Neural-network predictions for possibly hypothetical materials (not first-principles results)

Calculations on monoclinic Mg2B2O5 (P2_1/c) with ML-DFT (r2SCAN) yield a volume of 9.50 Å³/atom.
Calculations on orthorhombic CrCu3Ni17Pt13 (Pmm2) with ML-DFT (r2SCAN) yield a volume of 12.7 Å³/atom.
Calculations on rhombohedral SrAu6Si (R-3m) with ML-DFT (r2SCAN) yield a volume of 21.0 Å³/atom.
Calculations on tetragonal Ti3VReNiO (I4_1md) with ML-DFT (r2SCAN) yield a volume of 12.9 Å³/atom.